IrPtZn4Si2 (P-6m2) was studied in ML-r2SCAN, where its ΔEf equals -0.41 eV atom⁻¹.